Machine-learning estimates, not calculations

estimated r2SCAN+rVV10 gives an Ag2F(01-11)/Zn2SnO4(101) [spinel (111)] junction (remark: this method failed a lab check: work of separation) an interfacial work of separation of 1.2 J m-2.
estimated r2SCAN+rVV10 predicts that a Cu(111)/Nb3Te(111) junction has an interfacial work of separation of 3.3 J m-2.